Machine-learning estimates, not calculations

{"compound": "wurtzite AlN", "space_group": "P63mc", "system": "Fe on Al's site next to O on N's site", "method": "estimated DFT-HSE06", "binding energy for Fe_Al⁰ + O_N⁺¹ → (Fe_Al-O_N)⁺¹ (energy cost of separating the pair) [eV]": 0.14}